# Values estimated by a neural network (not calculations)

ML-r2SCAN+rVV10 run on Ag2Te3Ti (C2/m), (100) face finished: surface energy = 0.35 J/m²
ML-r²SCAN run on K2La2O17Ta4Y2 (P-1) finished: electronic permittivity by r2SCAN = 3.95
ML-r²SCAN run on LaPS4SeZr7 (R3m) finished: estimated band gap = 0.00 eV
ML-HSE06 + spin-orbit coupling run on In0.875Ga0.125As/In0.1875Al0.8125As0.5625Sb0.4375 on In0.9375Ga0.0625P(001) (remark: this method failed a lab check) finished: hole barrier from the first layer into the second = 0.03 eV
ML-r2SCAN+rVV10 with HSE06 band edges run on InAsO4 (C2/m), As vacancy (remark: further charges may be stable) finished: transition level above valence band (+1/0) = 1.91 eV
ML-r2SCAN+rVV10 on a learned potential's paths run on Sb2S3 (Pnma), Sb migration by the vacancy mechanism, charge: 3, path: the easiest finished: migration barrier = 0.93 eV
ML-r2SCAN+rVV10 run on GaN(11-20) [P6_3mc] covered by HfTe3(001) [P2_1/m] (remark: this method failed a lab check) finished: work of separation = 0.45 J/m²
ML-r2SCAN+rVV10 with HSE06 band edges run on P42/mnm CrO2(101) on F-43m ZnS(110) (remark: this method failed a lab check) finished: electron barrier = 2.63 eV